Be4SSe12Te3Zn12 (P3, no. 143), (11-20) slab by ML-DFT-r2SCAN -> ionization potential 5.9 eV
H8C4SeN4 (P21/c, no. 14), (010) slab by ML-r2SCAN+rVV10 -> ionization potential 5.6 eV
HgSnS3 (Pnma), (001) surface by ML-r2SCAN+rVV10 -> ionization potential 6.3 eV
BiIn7O32Rh8Zn8 (C2/m, no. 12), (021) slab by ML-DFT-r2SCAN -> ionization potential 4.8 eV
O7W2Y2 (Imma, no. 74), (103) slab by ML-DFT-r2SCAN -> ionization potential 3.8 eV
CrNaSe2 (P63/mmc, no. 194), (11-20) slab by ML-r2SCAN+rVV10 -> ionization potential 4.8 eV
Sr2InDyO5N (Cmc21), (010) surface by ML-DFT-r2SCAN (remark: 4f levels left out) -> ionization potential 4.3 eV
Al4N5Y (Pca21, no. 29), (012) slab by ML-DFT-r2SCAN -> ionization potential 4.2 eV
O8Th3Zn2 (P63mc, no. 186), (11-20) slab by ML-DFT-r2SCAN -> ionization potential 5.6 eV
Bi2FeO5 (Cmc21), (010) surface by ML-DFT-r2SCAN -> ionization potential 5.4 eV
Al2Ba2Mo3S6Se5 (P4/m, no. 83), (310) slab by ML-r2SCAN+rVV10 -> ionization potential 4.9 eV
InAl3S4 (Pnma), (101) surface by ML-r2SCAN+rVV10 -> ionization potential 5.5 eV
K4PdPtTe4 (Cc, no. 9), (33-1) slab by ML-r2SCAN+rVV10 -> ionization potential 3.7 eV
CaSe2Zn (Pnma, no. 62), (101) slab by ML-r2SCAN+rVV10 -> ionization potential 5.2 eV
Ca2(Te2O5)(TeO3) (P-1), (010) surface by ML-DFT-r2SCAN -> ionization potential 6.3 eV
ordered Rb0.25K0.75F (Cmmm, no. 65), (021) slab by ML-DFT-r2SCAN -> ionization potential 6.0 eV
Br3F13Pb2 (P-1, no. 2), (001) slab by ML-DFT-r2SCAN -> ionization potential 8.4 eV
C14H15NO (Pc, no. 7), (010) slab by ML-r2SCAN+rVV10 -> ionization potential 5.1 eV
Bi2Cd3O6 (R-3c, no. 167), (01-15) slab by ML-r2SCAN+rVV10 -> ionization potential 5.2 eV
LaS2Tl (R-3m, no. 166), (11-20) slab by ML-r2SCAN+rVV10 -> ionization potential 4.8 eV
K3NaNp2S6 (P-1, no. 2), (001) slab by ML-r2SCAN+rVV10 -> ionization potential 2.8 eV
Ga2InS6Y (C2/c, no. 15), (11-1) slab by ML-DFT-r2SCAN -> ionization potential 6.5 eV
HInO4Zn2 (R-3m, no. 166), (0001) slab by ML-DFT-r2SCAN -> ionization potential 5.7 eV
Rb4In4Ge19 (P-43n), (110) surface by ML-DFT-r2SCAN -> ionization potential 3.9 eV